Values estimated by a neural network for possibly hypothetical materials.

ML-hybrid DFT (HSE06) run on NiRbS4 (space group C2/c) finished: predicted energy gap = 1.80 eV
ML-hybrid DFT (HSE06) run on Na6Ge2O7 (space group P-3) finished: predicted energy gap = 4.58 eV
ML-evGW0 run on C10H24GaN3 (space group R3m) finished: predicted energy gap = 7.70 eV
ML-hybrid DFT (HSE06) run on GaB26As27 (space group C2) finished: predicted energy gap = 1.73 eV
ML-hybrid DFT (HSE06) run on GaV3O8 (space group Cm) finished: predicted energy gap = 1.86 eV
ML-hybrid DFT (HSE06) run on Y8Si3AsTe4 (space group R-3m) finished: predicted energy gap = 0.00 eV
ML-hybrid DFT (HSE06) run on K2LiCdCl5 (space group I-42d) finished: predicted energy gap = 5.15 eV
ML-hybrid DFT (HSE06) run on CaHf3S6 (space group I4_1/amd) finished: predicted energy gap = 0.00 eV
ML-hybrid DFT (HSE06) run on AlZn7Fe24Ge8 (space group R3) finished: predicted energy gap = 0.00 eV
ML-hybrid DFT (HSE06) run on Ga4Bi3Ge (space group I-42m) finished: predicted energy gap = 0.00 eV
an ML model of an optimally tuned hybrid with spin-orbit coupling run on Sr2YAg2SeF7 (space group P-31c) finished: predicted energy gap = 4.34 eV
ML-hybrid DFT (HSE06) run on ordered K2Te0.75Se0.25 (space group I4/mmm) finished: predicted energy gap = 2.84 eV
ML-DD-r²SCANH run on BeSi3B21P3 (space group P212121) finished: predicted energy gap = 2.57 eV
ML-hybrid DFT (HSE06) run on Li3Sr2NbN4 (space group Cc) finished: predicted energy gap = 3.56 eV
ML-hybrid DFT (HSE06) run on mercury(II) metavanadate (space group Pbcn) finished: predicted energy gap = 3.33 eV
ML-hybrid DFT (HSE06) run on YScMn2S5 (space group P-1) finished: predicted energy gap = 2.30 eV